C15H8O4 (P-1), (001) facet by ML-r2SCAN meta-GGA → valence band maximum below the vacuum level 5.5 eV
Rb9Ta3Cr4Sn2Se22 (P-1) by ML-r²SCAN+rVV10 → formation energy per atom -1.1 eV atom⁻¹
Re3Fe/a-HfO2 interface by ML-r2SCAN meta-GGA (remark: a learned potential made the glass; this method failed a lab check) → effective work function (EWF) 4.1 eV
interface of La0.5Y0.5Al0.5In0.5O3 with LaAlO3 on AgTa0.25Nb0.75O3(001) by an ML model of a dielectric-dependent hybrid+SOC (remark: this method failed a lab check) → conduction band discontinuity ΔE_c (positive if higher in LaAlO3) -0.7 eV
MgSiN2(010) (Pna2_1) grown on MgAl2O4(100) (Fd-3m) by ML-r²SCAN+rVV10 (remark: this method failed a lab check) → work of separation W_sep 3.4 J m-2
Sn3Ga2Ti6BS6 (P-3m1) by ML-DFT (PBEsol) → compression modulus 83 GPa
Mo-Ni-Pt compound MoNi5Pt6 (Immm) by ML-r2SCAN meta-GGA → ω_p 3.6 eV
amorphous Ge49As22Nb16Se13 by ML-r²SCAN+rVV10 (remark: a learned potential made the glass) → elastic modulus 65 GPa
strontium tin oxide (SrSnO3) (R-3), (10-14) facet, from the bulk band edges by ML-HSE06 hybrid DFT → valence band maximum below the vacuum level 7.3 eV
alpha-triberyllium dinitride by ML-r2SCAN meta-GGA → ion-clamped dielectric constant 4.4
As49S36Se15 glass by ML-HSE06 hybrid DFT (remark: a learned potential made the glass) → estimated energy gap excluding band tails 2.4 eV
TaO2(100) (P4_2/mnm)/MgGeP2(110) (I-42d) by ML-r²SCAN+rVV10 with HSE06 band edges (remark: this method failed a lab check) → φ_Bn 0.9 eV